Compound, Symmetry, Case, Functional, Remark, ε(+/0) − Ev [eV]
Ba3Sc4O9, R-3m, Cl_O, ML-HSE, further charges may be stable, 4.38
AlP, F-43m, S on P's site, ML-HSE, further charges may be stable, 2.29